Estimates for ideal, clean interfaces

| Compound | Theory | Remark | Ideal work of separation [J/m²] |
|---|---|---|---|
| CaTi₂O₄(010)/LaSe(100) | ML-estimated r2SCAN+rVV10 | - | 1.3 |
| NbO(110)/Ca₂Al₂O₅(010) | ML-estimated r2SCAN+rVV10 | this method failed a lab check: work of separation | 1.7 |